Surrogate-model predictions

Calculations on Na incorporated on the Sr sublattice adjacent to P incorporated on the Ti sublattice (Na_{Sr}–P_{Ti}) in tetragonal SrTiO3 in I4/mcm with ML-HSE06 yield a pair binding energy for neutral defects (isolated defects minus complex) of 3.06 eV.
Calculations on P incorporated on the Zn sublattice adjacent to Na in an interstitial position (P_{Zn}–Na_{i}) in wurtzite ZnO in P63mc with surrogate HSE06 yield a pair binding energy for neutral defects (isolated defects minus complex) of -0.33 eV.
Calculations on C incorporated on the La sublattice adjacent to F incorporated on the O sublattice (C_{La}–F_{O}) in hexagonal La2O3 with estimated HSE06 yield a pair binding energy for C_{La}^{5-} + F_{O}^{1+} → (C_{La}-F_{O})^{4-} (isolated defects minus complex) of 1.27 eV.
With ML-HSE06, we obtain for F in an interstitial position adjacent to K in an interstitial position (F_{i}–K_{i}) in BN in F-43m a pair binding energy for F_{i}^{0} + K_{i}^{1+} → (F_{i}-K_{i})^{1+} (isolated defects minus complex) of 0.72 eV.
Calculations on W incorporated on the Al sublattice adjacent to Zn incorporated on the Al sublattice (W_{Al}–Zn_{Al}) in wurtzite AlN with ML-predicted HSE06 yield a pair binding energy for W_{Al}^{3+} + Zn_{Al}^{1-} → (W_{Al}-Zn_{Al})^{2+} (isolated defects minus complex) of 1.54 eV.
Calculations on a substitutional Se impurity adjacent to a substitutional Y impurity (Se_{Si}–Y_{Si}) in diamond cubic Si with estimated HSE06 yield a pair binding energy for Fermi energy at the conduction band edge (isolated defects minus complex) of 1.24 eV.
With surrogate HSE06, we obtain for Sn incorporated on the Ga sublattice adjacent to Na in an interstitial position (Sn_{Ga}–Na_{i}) in hexagonal GaN a pair binding energy for Fermi energy at mid-gap (isolated defects minus complex) of -0.45 eV.
Calculations on Nb incorporated on the Mo sublattice adjacent to Cu in an interstitial position (Nb_{Mo}–Cu_{i}) in 2H-MoS2 with ML-HSE06 yield a pair binding energy for Nb_{Mo}^{1-} + Cu_{i}^{1+} → (Nb_{Mo}-Cu_{i})^{0} (isolated defects minus complex) of 0.51 eV.
With ML-estimated HSE06, we obtain for interstitial Co next to interstitial F in HfO2 in Pca21 a pair binding energy for neutral defects (isolated defects minus complex) of 3.56 eV.
With ML-HSE06, we obtain for interstitial C next to interstitial H in rutile GeO2 in P42/mnm a pair binding energy for neutral defects (isolated defects minus complex) of 1.46 eV.
Calculations on a vacant O site adjacent to H in an interstitial position (Va_{O}–H_{i}) in low quartz (SiO2) with ML-predicted HSE06 yield a pair binding energy for neutral defects (isolated defects minus complex) of 1.08 eV.
Calculations on Na incorporated on the Zr sublattice adjacent to a vacant Zr site (Na_{Zr}–Va_{Zr}) in monoclinic ZrO2 with surrogate HSE06 yield a pair binding energy for Na_{Zr}^{3-} + Va_{Zr}^{0} → (Na_{Zr}-Va_{Zr})^{3-} (isolated defects minus complex) of 0.92 eV.